Values estimated by a neural network for real and hypothetical materials (not simulated directly).

[ML-r²SCAN+rVV10] glassy Se0.58Sb0.31Si0.11 (remark: a learned potential made the glass): ΔE_form = -0.2 eV atom⁻¹